Likewise, AgCo₀.₂₅Mn₀.₇₅O₂.₀₅₈ possesses an ML-estimated band gap of 1.6 eV. Likewise, O₄H₁₉Cs₁₉Hg₆.₉₉Mn₀.₀₁N₄S₁₉ possesses an ML-estimated band gap of 2.0 eV. Likewise, RbHoAs₄O₁₂ possesses an ML-estimated band gap of 5.8 eV. Likewise, Mg₂I₀.₄₉NCl₀.₅₁ possesses an ML-estimated band gap of 3.4 eV.